Machine-learning estimates, not calculations

ML-predicted r²SCAN+rVV10 run on monoclinic Ir4Si5(10-1) on monoclinic molybdenum ditelluride (001) finished: work of separation W_sep = 1.15 J m-2
ML-predicted r²SCAN+rVV10 run on monoclinic titanium monoxide (001) on hexagonal LiPd(0001) finished: work of separation W_sep = 2.61 J m-2
ML-predicted r²SCAN+rVV10 run on P63/mmc Cr2AlC(0001) on P212121 BaGeO3(001) (remark: this method failed a lab check: work of separation) finished: work of separation W_sep = 1.12 J m-2
ML-predicted r²SCAN+rVV10 run on H-phase Ti2AlN(0001) on monoclinic zinc pyrovanadate (111) (remark: this method failed a lab check: work of separation) finished: work of separation W_sep = 5.07 J m-2
ML-predicted r²SCAN+rVV10 run on cubic yttrium dihydride (111) on MoSi2-type OsAl2(001) (remark: this method failed a lab check: work of separation) finished: work of separation W_sep = 2.15 J m-2
ML-predicted r²SCAN+rVV10 run on cubic LaNi2(111) on orthorhombic FeAl3Si2(001) finished: work of separation W_sep = 2.89 J m-2
ML-predicted r²SCAN+rVV10 run on P6/mmm MgB2(10-10) on P42/mnm MgH2(100) (remark: this method failed a lab check: work of separation) finished: work of separation W_sep = 3.3 J m-2
ML-predicted r²SCAN+rVV10 run on chalcopyrite CaGeN2(001) on monoclinic bismuth dioxide (100) finished: work of separation W_sep = 2.05 J m-2
ML-predicted r²SCAN+rVV10 run on copper(111) on a K-ended potassium magnesium fluoride (001) substrate (remark: this method failed a lab check: a work of adhesion's change between two substrates) finished: work of separation W_sep = 0.29 J m-2
ML-predicted r²SCAN+rVV10 run on I41md TaAs(001) on Amm2 SrNb6O16(010) (remark: this method failed a lab check: work of separation) finished: work of separation W_sep = 2.9 J m-2
ML-predicted r²SCAN+rVV10 run on cerium(111) on a Sc-ended scandium diboride (0001) substrate (remark: this method has passed no lab check, and failed one on pairs that react) finished: work of separation W_sep = 2.23 J m-2
ML-predicted r²SCAN+rVV10 run on body-centered cubic sodium(110) on tetragonal RuIn3(001) (remark: this method failed a lab check: work of separation) finished: work of separation W_sep = 1.21 J m-2
ML-predicted r²SCAN+rVV10 run on face-centered cubic gold(100) on body-centered cubic sodium(110) finished: work of separation W_sep = 1.8 J m-2
ML-predicted r²SCAN+rVV10 run on rock-salt niobium nitride (100) on hcp erbium(10-10) finished: work of separation W_sep = 2.88 J m-2
ML-predicted r²SCAN+rVV10 run on lanthanum(111) on a nickel germanide (011) substrate (remark: this method has passed no lab check, and failed one on pairs that react) finished: work of separation W_sep = 3.05 J m-2
ML-predicted r²SCAN+rVV10 run on potassium(110) on a polar orthorhombic hafnia-type zirconia(110) substrate (remark: this method failed a lab check: a work of adhesion's change between two substrates) finished: work of separation W_sep = 0.61 J m-2
ML-predicted r²SCAN+rVV10 run on hexagonal magnesium(0001) on rhombohedral PdCoO2(0001) finished: work of separation W_sep = 4.7 J m-2
ML-predicted r²SCAN+rVV10 run on trigonal strontium metaantimonate (10-12) on anosovite-type tantalum(V) nitride (110) finished: work of separation W_sep = 1.71 J m-2
ML-predicted r²SCAN+rVV10 run on full-Heusler Co2FeAl(111) on tetragonal K2HgO2(110) (remark: this method failed a lab check: work of separation) finished: work of separation W_sep = 1.66 J m-2
ML-predicted r²SCAN+rVV10 run on cubic YZn(100) on tetragonal NbPd3(001) finished: work of separation W_sep = 3.48 J m-2
ML-predicted r²SCAN+rVV10 run on tetragonal copper zinc germanium selenide (101) on monoclinic hafnium oxide (10-1) finished: work of separation W_sep = 0.86 J m-2
ML-predicted r²SCAN+rVV10 run on cubic lead selenide (100) on hexagonal cadmium selenide (10-10) finished: work of separation W_sep = 0.4 J m-2
ML-predicted r²SCAN+rVV10 run on cubic LaCd(111) on L12 NbRh3(111) finished: work of separation W_sep = 3.39 J m-2
ML-predicted r²SCAN+rVV10 run on orthorhombic ruthenium diboride (100) on CrSi2-type tantalum digermanide (10-11) finished: work of separation W_sep = 2.9 J m-2